Properties predicted by machine learning for known or invented materials

MnThTe3 (space group Cmcm, #63) was studied in ML-DFT-r2SCAN, where its estimated change in band gap per unit volumetric strain equals 2.3 eV.
Within ML-r2SCAN+U, PbLa4Ti4O15 (space group P-3c1, #165) is found to have an estimated change in band gap per unit volumetric strain of 0.8 eV.
C4H12Sb3Sc2N2O10 (space group P-1, #2) was studied in ML-r2SCAN+U+rVV10, where its estimated change in band gap per unit volumetric strain equals 3.0 eV.
BaSe3 (space group Pc) was studied in ML-r2SCAN+rVV10, where its estimated change in band gap per unit volumetric strain equals 1.6 eV.
ScNbO4 (space group I41md, #109) was studied in ML-DFT-r2SCAN, where its estimated change in band gap per unit volumetric strain equals -1.7 eV.
Within ML-DFT-r2SCAN, Zn3CoSe4 (space group I-42m, #121) is found to have an estimated change in band gap per unit volumetric strain of 0.5 eV.
Within ML-r2SCAN+rVV10, C12Sr9MgN2O8 (space group Cc, #9) is found to have an estimated change in band gap per unit volumetric strain of 0.7 eV.
Within ML-r2SCAN+U, In2CrF8 (space group C2/m, #12) is found to have an estimated change in band gap per unit volumetric strain of 1.9 eV.
LaCrO3 (space group Imma, #74) was studied in ML-r2SCAN+U, where its estimated change in band gap per unit volumetric strain equals -0.5 eV.
Within ML-DFT-r2SCAN, SrTi2SnO6 (space group Amm2, #38) is found to have an estimated change in band gap per unit volumetric strain of 3.7 eV.
Within ML-r2SCAN+rVV10, C6H6CeSeO8S (space group P-1, #2) is found to have an estimated change in band gap per unit volumetric strain of -0.6 eV.
Ba7SrMn9C2S6O15 (space group P-1, #2) was studied in ML-DFT-r2SCAN, where its estimated change in band gap per unit volumetric strain equals 0.7 eV.
Tl6SF4 (space group P4/mnc, #128) was studied in ML-r2SCAN+rVV10, where its estimated change in band gap per unit volumetric strain equals 3.1 eV.
Within ML-DFT-r2SCAN, SrY2TeO5 (space group P4/mbm, #127) is found to have an estimated change in band gap per unit volumetric strain of -0.6 eV.
Within ML-DFT-r2SCAN, Rb2Li14Pb3O14 (space group Immm) is found to have an estimated change in band gap per unit volumetric strain of -4.5 eV.
B5K6ClAs3O2 (space group P-1, #2) was studied in ML-r2SCAN+rVV10, where its estimated change in band gap per unit volumetric strain equals -1.3 eV.
Within ML-r2SCAN+rVV10, TlSbS2 (space group P-1, #2) is found to have an estimated change in band gap per unit volumetric strain of 3.4 eV.
Within ML-r2SCAN+rVV10, MgBr2 (space group P-3m1, #164) is found to have an estimated change in band gap per unit volumetric strain of -0.6 eV.
Co2Ti2O7 (space group C2/m, #12) was studied in ML-r2SCAN+U, where its estimated change in band gap per unit volumetric strain equals -1.3 eV.
Sr3P3N7 (space group P2/c, #13) was studied in ML-DFT-r2SCAN, where its estimated change in band gap per unit volumetric strain equals -1.8 eV.
Within ML-DFT-r2SCAN, MgTeO3 (space group P21/c, #14) is found to have an estimated change in band gap per unit volumetric strain of 2.7 eV.
Within ML-DFT-r2SCAN, RaNa2Sr4Ca3Si2O18 (space group P21/c, #14) is found to have an estimated change in band gap per unit volumetric strain of -3.0 eV.
K2PtF6 (space group Fm-3m, #225) was studied in ML-DFT-r2SCAN, where its estimated change in band gap per unit volumetric strain equals 0.2 eV.
MoNBr3 (space group P-1, #2) was studied in ML-r2SCAN+rVV10, where its estimated change in band gap per unit volumetric strain equals 1.0 eV.
CsIrICl3 (space group Ama2, #40) was studied in ML-r2SCAN+rVV10, where its estimated change in band gap per unit volumetric strain equals 0.3 eV.
Within ML-r2SCAN+rVV10, Sr6In2Sn3TeS14 (space group P1, #1) is found to have an estimated change in band gap per unit volumetric strain of -1.0 eV.
ZnFe2Se4 (space group P-42m, #111) was studied in ML-r2SCAN+rVV10, where its estimated change in band gap per unit volumetric strain equals 1.6 eV.
Within ML-DFT-r2SCAN, Ba4NaAl2BO9 (space group Ama2, #40) is found to have an estimated change in band gap per unit volumetric strain of -4.1 eV.
LiPaGeS4 (space group Imma, #74) was studied in ML-r2SCAN+rVV10, where its estimated change in band gap per unit volumetric strain equals 2.1 eV.
Ba3TiMoO8 (space group R3m, #160) was studied in ML-DFT-r2SCAN, where its estimated change in band gap per unit volumetric strain equals 0.5 eV.
Y(CN2)Cl (space group P21/m, #11) was studied in ML-DFT-r2SCAN, where its estimated change in band gap per unit volumetric strain equals 0.2 eV.
Within ML-DFT-r2SCAN, Na3LuAsPO8 (space group P-1, #2) is found to have an estimated change in band gap per unit volumetric strain of -3.0 eV.